{"formula": "O12 Pb6 Pd1", "sg": "R-3", "xc": "ML-DFT (PBEsol)", "estimated bandgap energy [eV]": 0.00}
{"formula": "non-crystalline Mg–As–Se (29 at.% Mg, 30 at.% As and 41 at.% Se)", "xc": "ML-DFT (r2SCAN)", "remark": "a learned potential made the glass", "static dielectric constant ε0": 12.0}
{"formula": "O8 Rh1 Ta1 Ti1 Zn2", "sg": "C2", "case": "(111) surface", "xc": "ML-DFT (r2SCAN)", "ionization potential (IP) [eV]": 5.75}
{"formula": "Zn11Fe2O14", "sg": "C2221", "xc": "ML-hybrid DFT (HSE06)", "estimated bandgap energy [eV]": 2.83}
{"formula": "C18H13AuFP", "sg": "P-1", "xc": "ML-r2SCAN+rVV10", "conduction-band effective mass [m₀]": 4.0}
{"formula": "Fe12 Ge10 Hf3 La2 Mg4", "sg": "P4mm", "xc": "ML-DFT (r2SCAN)", "bulk modulus B [GPa]": 95}
{"formula": "CaTe2O7", "sg": "Imma", "case": "(301) surface", "xc": "ML-DFT (r2SCAN)", "surface energy [J/m2]": 0.96}
{"formula": "non-crystalline SiLuOx (Si:Lu = 77:23)", "xc": "ML-r2SCAN+rVV10", "remark": "a learned potential made the glass", "ΔE_form [eV per atom]": -3.12}
{"formula": "As1 In6 Pd2", "sg": "I4/mmm", "xc": "ML-DFT (r2SCAN)", "shear modulus [GPa]": 22.8}
{"formula": "Ni2 Rh1 Te3", "sg": "P2_1/m", "xc": "ML-r2SCAN+rVV10", "shear modulus [GPa]": 21.2}
{"formula": "Ga4 Hf2 V3", "sg": "P2_1/c", "case": "(011) surface", "xc": "ML-RPBE", "H adsorption energy (RPBE) [eV]": -0.92}
{"formula": "Cl3 Cs1 I1", "sg": "P1", "xc": "ML-r2SCAN+rVV10", "mh* [m₀]": 2.88}
{"formula": "C34H20", "sg": "C2", "xc": "ML-r2SCAN+rVV10", "conduction-band effective mass [m₀]": 4.7}
{"formula": "Ni3Pt7", "sg": "C2/m", "case": "(510) surface", "xc": "ML-DFT (r2SCAN)", "WF [eV]": 5.30}
{"formula": "Ge3 Te1 Y1", "sg": "Cmmm", "case": "germanium–tellurium anti-site defect pair, charge: 0", "xc": "ML-DFT (r2SCAN)", "formation energy of a close antisite pair [eV]": 1.11}
{"formula": "bilayer MoCu2S4", "xc": "ML-r2SCAN+rVV10", "remark": "this method failed a lab check", "work of separation [J/m2]": 0.282}
{"formula": "As2 Pt1 S6", "sg": "C2", "xc": "ML-r2SCAN+rVV10", "remark": "without LO-TO splitting", "highest optical phonon frequency at Γ [cm⁻¹]": 408}
{"formula": "Fd-3m Ge(110) on Pm-3m Ca3BiN(110), fit 2", "xc": "ML-r2SCAN+rVV10 with HSE06 band edges", "valence band step from the substrate to the film [eV]": -0.08}
{"formula": "Ba1 Nb1 O6 Rb1 Sn1", "sg": "F-43m", "xc": "ML-DFT (r2SCAN)", "conduction-band effective mass [m₀]": 1.79}
{"formula": "Al3 Pb3 Pd1 Sn2", "sg": "P-62m", "xc": "ML-DFT (r2SCAN)", "free-carrier plasma frequency [eV]": 5.38}
{"formula": "Ba1 O8 V2 Zr1", "sg": "P-3m1", "xc": "ML-hybrid DFT (HSE06)", "high-frequency dielectric constant": 3.43}
{"formula": "Ti3SiN", "sg": "P4/mbm", "case": "(100) surface", "xc": "ML-DFT (r2SCAN)", "surface energy [J/m2]": 2.33}
{"formula": "Ga6O2N4F6", "sg": "C2", "xc": "ML-r2SCAN+rVV10", "E_f [eV per atom]": -1.78}
{"formula": "amorphous Si79K12P9 oxide", "xc": "ML-r2SCAN with HSE06's shift", "remark": "a learned potential made the glass; this method failed a lab check", "estimated Eg (Tauc) [eV]": 7.25}